Task: estimate the ML-DFT (r2SCAN) result for TlH2PO4 (Pbcn).
Answer: formation energy with spin-orbit coupling -1.7 eV/atom